Estimates for ideal, clean interfaces

Crystal	Functional	Remark	Work of separation [J/m²]
ZnSnAs2(110) with a Co2FeAl(110) overlayer	estimated r²SCAN+rVV10	this method failed a lab check: work of separation	2.4
V6Si5(110) with a Ta(110) overlayer	estimated r²SCAN+rVV10	-	4.5
Ni2Ge(001) with an Au(111) overlayer	estimated r²SCAN+rVV10	-	2.8
Ca4As2O(101) with a BaTe3(100) overlayer	estimated r²SCAN+rVV10	-	1.1